ML estimates for known or invented materials (not calculations):

compound & space group & method & surface energy [J/m²] \\
\hline
La$_{2}$Sr$_{2}$O$_{5}$(10-2) & P2$_{1}$/m & ML-r2SCAN meta-GGA & 0.72 \\